Output of a DFT surrogate for real and hypothetical materials (not simulated directly):

Formula & Space group & Case & Theory & Result \\
\hline
Hf6FeTe2 & No. 189 & (20-21)-oriented surface & ML-r2SCAN & r²SCAN ΔE_ads(N) -3.20 eV \\
CaHfGe2S6 & No. 146 & (10-11)-oriented surface & an ML model of the study of adsorption in HSE06+D4 (starting from r²SCAN's structures) & fluorine adsorption energy E_ads at the HSE06-D4 level -0.23 eV \\